# Predictions of a model fitted to DFT for real and hypothetical materials (not first-principles results)

[ML-r2SCAN+rVV10] amorphous AlSiOxNy (Al:Si = 50:50, O:N = 45:55) (remark: a learned potential made the glass): Young modulus = 191 GPa